Estimated by a model fitted to DFT

Task: estimate the ML-estimated HSE06 result for one N atom in an interstitial position immediately neighbouring one Ga atom in place of a host Si atom in silicon.
Answer: complex binding energy for total charge 0 0.93 eV

Q: What does ML-predicted HSE06 give for Be on Zr's site next to interstitial O in Hf0.5Zr0.5O2 in hafnia's polar orthorhombic form, with Hf and Zr in alternate (001) planes?
A: The binding energy, neutral complex from neutral partners is 1.99 eV.

Task: estimate the ML-predicted HSE06 result for the 1NN complex of substitutional F on the O site with Li on the Y sublattice in cubic Y2O3 (Ia-3).
Answer: fixed-charge binding energy for F_O(+1) + Li_Y(0) → F_O–Li_Y(+1) 0.66 eV

Q: What does ML-estimated HSE06 give for the S_N substitutional defect with interstitial Be as its nearest neighbour in wurtzite GaN?
A: The energy released by the reaction S_N(+1) + Be_i(+2) + 2 e⁻ → S_N–Be_i(+1) is -0.38 eV.

Q: What does ML-estimated HSE06 give for Zn on C's site next to interstitial H in C (Fd-3m)?
A: The defect-pair binding energy for Zn_C(0) + H_i(0) → Zn_C–H_i(0) is 3.31 eV.

Q: What does ML-predicted HSE06 give for the nearest-neighbour configuration of one Ni atom in place of a host Mo atom and the S vacancy in 2H-MoS2 (P63/mmc)?
A: The complex binding energy for total charge -2 is 0.62 eV.

Q: What does estimated HSE06 give for substitutional Ga on the Al sublattice paired with an extra, interstitial H atom in wurtzite AlN?
A: The equilibrium binding energy at the conduction band's bottom is 0.06 eV.

Q: What does surrogate HSE06 give for the 1NN complex of the Al-on-Si substitution with one Cu atom in an interstitial position in 3C-SiC (F-43m)?
A: The pair binding energy for a Fermi level at the valence band's top is 0.63 eV.

Q: What does ML-estimated HSE06 give for Be on In's site next to Mg on In's site in cubic In2O3?
A: The energy lowering upon pairing, Be_In(0) + Mg_In(-1) → Be_In–Mg_In(-1) is 0.21 eV.

Task: estimate the surrogate HSE06 result for Ga substituting for O next to substitutional Cl on the O site in argutite (GeO2).
Answer: binding energy (positive if they attract) (Cl_O(+1) + Ga_O(0) → Cl_O–Ga_O(+1)) 0.51 eV

Task: estimate the surrogate HSE06 result for Ga on the P sublattice immediately neighbouring Cu occupying one In site in zinc-blende InP.
Answer: binding energy (positive if they attract) (between neutral defects) 1.96 eV

Task: estimate the estimated HSE06 result for Al on Ga's site next to S on As's site in zinc-blende GaAs.
Answer: E_B (neutral) 0.07 eV

Q: What does estimated HSE06 give for the Ca_Ga-Na_Ga complex in InGaZnO4 (P2/m) (an ordered alloy)?
A: The binding energy (positive if they attract) (Ca_Ga(-1) + Na_Ga(-1) → Ca_Ga–Na_Ga(-2)) is -0.11 eV.

Task: estimate the ML-estimated HSE06 result for one Y atom in place of a host La atom as a nearest neighbour of Ca substituting for Al in rhombohedral LaAlO3.
Answer: binding energy (positive if they attract) (between neutral defects) 0.21 eV

Task: estimate the estimated HSE06 result for the Fe_B-Li_B pair in zinc-blende BAs.
Answer: binding energy evaluated at the valence band's top 0.67 eV

Task: estimate the estimated HSE06 result for the W-on-Hf substitution and K substituting for Hf side by side in m-HfO2.
Answer: stabilization energy of the pair in K_Hf(+1) + W_Hf(+2) → K_Hf–W_Hf(+3) -0.38 eV